# Properties predicted by machine learning for possibly hypothetical materials (not simulated directly)

Within ML-r2SCAN+rVV10 with HSE06 band edges, Pt(001) on PbF2(111) (fluorite structure) is found to have an electron barrier height of 3.21 eV.
Within ML-r2SCAN+rVV10 with HSE06 band edges, a Nb(110) coating on CaCO3(10−14) (calcite type) is found to have an electron barrier height of 2.67 eV.
a Sn(100) coating on Na2O(111) (antifluorite type) was studied in ML-r2SCAN+rVV10 with HSE06 band edges, where its electron barrier height equals 2.13 eV.
Within ML-r2SCAN+rVV10 with HSE06 band edges, a Mg(0001) coating on AlF3(10−10) (rhombohedral trifluoride type) is found to have an electron barrier height of 2.28 eV.
a Ru(0001) coating on LiGaO2(100) (β-NaFeO2 type) was studied in ML-r2SCAN+rVV10 with HSE06 band edges, where its electron barrier height equals 1.82 eV.
Within ML-r2SCAN+rVV10 with HSE06 band edges, Ag(001) on BeAl2O4(100) (olivine structure) is found to have an electron barrier height of 5.27 eV.
Au(001) on Ta2O5(100) (B-type pentoxide structure) was studied in ML-r2SCAN+rVV10 with HSE06 band edges, where its electron barrier height equals 0.77 eV.
Pt3Sn(111) on YF3(010) (β-YF3 structure) was studied in ML-r2SCAN+rVV10 with HSE06 band edges, where its electron barrier height equals 4.38 eV.
a NiAl(110) coating on Al2O3(0001) (corundum structure) was studied in ML-r2SCAN+rVV10 with HSE06 band edges, where its electron barrier height equals 4.75 eV.
a Cu3Au(111) coating on BaWO4(001) (scheelite type) was studied in ML-r2SCAN+rVV10 with HSE06 band edges, where its electron barrier height equals 2.30 eV.
an Ag(001) coating on SrO-terminated SrTiO3(001) (cubic perovskite type) was studied in ML-r2SCAN+rVV10 with HSE06 band edges, where its electron barrier height equals 1.35 eV.
Within ML-r2SCAN+rVV10 with HSE06 band edges, a Cr(110) coating on Si2N2O(010) (sinoite type) is found to have an electron barrier height of 3.78 eV.